Properties predicted by machine learning for real and hypothetical materials (not calculations):

Calculations on orthorhombic MoMgCa2N4 (Pmn21, No. 31) with ML-DFT (r2SCAN) yield a zone-center wavenumber ν_LO of the highest longitudinal mode of 889 cm-1.
With ML-DFT (r2SCAN), we obtain for monoclinic CoNi3Y2P4 (C2, No. 5) an ε_2 at 1.5 eV excluding the intraband (Drude) term of 20.7.